These calculated values have been blurred a little, so none is exact.

For reference, the approximate r2SCAN unrelaxed work of separation for crystalline PdW on amorphous ZrO2 with 2 O/nm² between them (remark: a learned potential made the glass) is about 2.6 J/m².
If approximate r2SCAN is used for Cl as an interstitial at the interface of Si0.5Ge0.5 on Si(110) (0.6×10¹⁴ per cm²) (remark: the alloy is an ordered stand-in), the resulting segregation energy (from the interior of Si) is about -0.29 eV.
In the case of vacancy-assisted diffusion of substitutional Co on Ti sites in hcp Ti (remark: The search reached its limit of time before it had tried every likely hop, so a lower path is likelier than usual), the vacancy formation energy from approximate r2SCAN is about 2.44 eV.
The approximate HSE06 value of the metastable transition level below conduction band (-1/-2) for a complex of a Ga atom occupying a Si lattice site and the H interstitial in zinc-blende Si0.5Ge0.5 (ordered alloy) is 0.1 eV.
This section concerns the Ge/Si(110) interface, whose conduction band offset (Ge less Si) in approximate r2SCAN is about 0.06 eV.
We report the approximate r2SCAN upper bound on the migration barrier (in all three dimensions) for S migration by the interstitial mechanism in Ga2O3 (C2/m, β-phase, charge 0) as 3.0 eV.
Within approximate r2SCAN, the top of the highest hop in which the guest moves for Cl migration by the vacancy mechanism in HfSiO4 (I41/amd, zircon-type, on O's site, paired with a vacancy of O, charge +1) (remark: At the highest saddle the closed shell isn't the lowest electronic state) comes to about 3.66 eV.
